# A fitted model's guesses for possibly hypothetical materials (not simulated directly)

When Zn-Al-O glass (cation ratio Zn:Al = 84:16) is calculated with ML-r2SCAN+rVV10 (remark: a learned potential made the glass), the mass density (ρ) is 5.05 g/cc. When the interface between CoAl(110) and orthorhombic perovskite-structured SrSnO3(001) is calculated with ML-r2SCAN+rVV10 with HSE06 band edges, the Schottky barrier height for electrons is 0.04 eV. When KV2AgPbO7 [C2/c] is calculated with ML-DFT-r2SCAN, the effective mass of electrons is 4.1 mₑ. We ran ML-DFT-r2SCAN on the (011) face of Mg4AuSn [Pnma] and found that its WF is 3.66 eV.